Estimates, from a fitted model

For each compound: ML-estimated bulk modulus [GPa]; ML-estimated characteristic Debye temperature [K]; ML-estimated coefficient of linear thermal expansion [ppm/°C]; ML-estimated melting temperature [K]; ML-estimated average atomic volume [Å³]
Br₄GaNa (No. 19): 11.2 134 29.6 504 32.1
RbMg4As3O12: 79 485 11.4 1545 12.86
Sn₀.₈₅Ge₀.₁₅Se₂: 23.0 167 11.8 888 28.2
Fe₀.₉₈Te₀.₉₂Ni₀.₀₂: 33.6 193 17.1 1192 21.1
H₆MnN₄O₄Si₃: 60 508 10.2 964 10.35
Pr₃Sn₁₁: 54 196 16.6 1079 26.8
SiC₁.₀₁₇Fe₀.₀₁₂₉B₀.₀₀₂₁: 214 1066 2.4 2688 10.41
CeTe₁.₇₀₂Se₀.₁₄₈: 59 204 16.0 1731 30.6
Dy₂₈Ga₁₁: 55 208 11.5 1383 26.5
ZrFe2O5: 181 551 9.0 1873 11.26
GaKO₆Si₂: 75 533 9.6 1551 12.82
Br₁₈K₈Nd₂S: 14.0 146 35.8 771 34.6
Ir₁₂Ti: 336 390 6.5 2474 14.25
FeO₆Sm₃: 147 412 8.7 2182 14.02
Br₄HgLi₂: 18.6 134 32.0 608 26.9
B₂O₅Te: 49.6 416 15.1 988 11.52
FeSb: 84 315 15.3 1295 17.70
Ba₂Nb₂O₇: 94 372 12.2 1748 14.53
Fe₀.₇Co₀.₃P (No. 62): 195 634 10.4 1482 11.77
CrGe₃: 106 407 16.1 1053 15.60
Mg(MnPb)6 (P6/mmm): 54 203 20.8 1021 20.8
B₂O₅Sn: 184 695 6.5 1469 9.04
MoAs₀.₀₃₉₂N₀.₉₄₀₈: 337 617 7.8 2074 10.23
BiO₂Tl: 27.7 157 16.3 960 19.65